Surrogate-model predictions

- polar orthorhombic HfO2, extra, interstitial beryllium atom beside beryllium replacing a hafnium atom: estimated HSE06 (remark: shallow levels aren't counted) ε(+2/0) above the valence band maximum 0.93 eV
- 4H-SiC in P63mc, As on C's site next to C on Si's site: estimated HSE06 (remark: shallow levels aren't counted) 0/-1 level relative to the VBM 3.04 eV
- corundum (Al2O3), Be_Al-Y_Al pair: ML-HSE06 (remark: shallow levels aren't counted) ε(+2/+1) referenced to the valence band edge 0.33 eV